Machine-learning estimates, not calculations

P-6m2 NbN(10-11) on Pnma SnSe(100)
functional: estimated r²SCAN+rVV10
remark: this method failed a lab check: work of separation
W_sep: 2.01 J m⁻²

P213 PdGa(100) on Fm-3m YN(100)
functional: estimated r²SCAN+rVV10
remark: this method failed a lab check: work of separation
W_sep: 1.81 J m⁻²

Pnma NiSi(111) on Pnma SrZnO2(001)
functional: estimated r²SCAN+rVV10
remark: this method failed a lab check: work of separation
W_sep: 2.17 J m⁻²

SnF3 (100) with a Sm (0001) overlayer
functional: estimated r²SCAN+rVV10
remark: this method failed a lab check: work of separation
W_sep: 3.63 J m⁻²

RbCaF3 (110) with a TaMoN (001) overlayer
functional: estimated r²SCAN+rVV10
remark: this method failed a lab check: work of separation
W_sep: 0.89 J m⁻²

Sr (001)–calcite-structured CaCO3 (10−14) interface
functional: estimated r²SCAN+rVV10
remark: this method failed a lab check: a work of adhesion's change between two substrates
W_sep: 0.54 J m⁻²

Mg2NF (101) with a Zr2Si (101) overlayer
functional: estimated r²SCAN+rVV10
remark: this method failed a lab check: work of separation
W_sep: 1.5 J m⁻²

NaInS2 (10-11) with a Cu (111) overlayer
functional: estimated r²SCAN+rVV10
remark: this method failed a lab check: work of separation
W_sep: 0.97 J m⁻²

As2O5 (100) with a Nb (100) overlayer
functional: estimated r²SCAN+rVV10
remark: this method failed a lab check: work of separation
W_sep: 4.02 J m⁻²

PbBr2 (001) with a TlAgTe (100) overlayer
functional: estimated r²SCAN+rVV10
W_sep: 0.43 J m⁻²

Nb2AlC (10-10) with a monoclinic MoTe2 (001) overlayer
functional: estimated r²SCAN+rVV10
W_sep: 0.93 J m⁻²

SiGe (110) with a PdCoO2 (0001) overlayer
functional: estimated r²SCAN+rVV10
remark: this method failed a lab check: work of separation
W_sep: 4.36 J m⁻²

BaTi2O5 (001) with a Li3As (0001) overlayer
functional: estimated r²SCAN+rVV10
W_sep: 0.77 J m⁻²

Mg (10-10) with an In (101) overlayer
functional: estimated r²SCAN+rVV10
W_sep: 1.27 J m⁻²

TaN (10-10) [P-62m] with a ZrH2 (101) overlayer
functional: estimated r²SCAN+rVV10
W_sep: 3.38 J m⁻²

CrB (010) with an YRh2 (100) overlayer
functional: estimated r²SCAN+rVV10
W_sep: 3.7 J m⁻²

Nb5Ge3 (110) with a Sn (110) overlayer
functional: estimated r²SCAN+rVV10
W_sep: 2.72 J m⁻²

Imma BaPbO3(121) on Fm-3m Na2Se(110)
functional: estimated r²SCAN+rVV10
W_sep: 0.83 J m⁻²

Ce (111)–ruthenium diboride-structured OsB2 (110) interface
functional: estimated r²SCAN+rVV10
remark: this method has passed no lab check, and failed one on pairs that react
W_sep: 3.73 J m⁻²

Zr (0001) with a TaO2 (100) overlayer
functional: estimated r²SCAN+rVV10
W_sep: 2.84 J m⁻²

Cu(001) on Mo-ended SrMoO3(001) (cubic perovskite structure)
functional: estimated r²SCAN+rVV10
remark: this method has passed no lab check, and failed one on pairs that react
W_sep: 1.7 J m⁻²

Pm-3m ScPt(110) on Pbam Y4C5(010)
functional: estimated r²SCAN+rVV10
W_sep: 2.52 J m⁻²

P63/mmc AlTi4N3(0001) on Cmcm CaSO4(001)
functional: estimated r²SCAN+rVV10
remark: this method failed a lab check: work of separation
W_sep: 0.83 J m⁻²

AuSn (10-11) with a PtIn2 (111) overlayer
functional: estimated r²SCAN+rVV10
W_sep: 1.52 J m⁻²

AgBr (110) with an InP (100) overlayer
functional: estimated r²SCAN+rVV10
W_sep: 1.05 J m⁻²

I4/mmm TiAl3(001) on Fm-3m NaCl(110)
functional: estimated r²SCAN+rVV10
remark: this method failed a lab check: work of separation
W_sep: 0.6 J m⁻²

NdZn (110) with a V (100) overlayer
functional: estimated r²SCAN+rVV10
W_sep: 2.9 J m⁻²

Pnnm CrB4(001) on Fd-3m LiGa(110)
functional: estimated r²SCAN+rVV10
W_sep: 2.26 J m⁻²

PtGe2 (110) with a Pt (110) overlayer
functional: estimated r²SCAN+rVV10
W_sep: 3.75 J m⁻²

Cu (100) with a Li (100) overlayer
functional: estimated r²SCAN+rVV10
W_sep: 2.09 J m⁻²

BeO (11-20) with a V (110) overlayer
functional: estimated r²SCAN+rVV10
remark: this method failed a lab check: work of separation
W_sep: 1.52 J m⁻²

P-31c Ti6O(0001) on Fd-3m HfW2(111)
functional: estimated r²SCAN+rVV10
W_sep: 6.18 J m⁻²